Predictions of a model fitted to DFT for real and hypothetical materials (not simulated directly):

| Formula | Symmetry | System | Method | Remark | Result |
|---|---|---|---|---|---|
| rhombohedral Mg2SCl2 | R-3m, no. 166 | - | ML-r2SCAN+rVV10 | - | electron effective mass 0.6 m_e |
| amorphous La0.57Te0.34Al0.09O1.67 | - | - | ML-r2SCAN with HSE06's shift | a learned potential made the glass; this method failed a lab check | estimated Tauc optical gap 3.9 eV |
| Tb2Se3 | Pnma | Mg on Tb's site | ML-r2SCAN with HSE06 band edges | further charges may be stable; 4f levels left out | ε(+/0) − Ev 0.1 eV |
| amorphous S0.6Ga0.18Ge0.12Si0.1 | - | - | ML-r2SCAN+rVV10 | a learned potential made the glass | Young modulus 28 GPa |